Estimated by a model fitted to DFT

At the ML-estimated r2SCAN level, interstitial Sn atoms, q = +4 in cuprite Cu2O shows a migration barrier of 1.05 eV.

According to ML-predicted HSE06, interstitial tantalum diffusion in TiO2 [P42/mnm] (rutile, charge +5) has an energy barrier for diffusion (excluding formation) of 1.38 eV.

At the ML-estimated r2SCAN level, W_int with charge 0 in Al2O3 (corundum) shows a long-range migration barrier of 2.56 eV.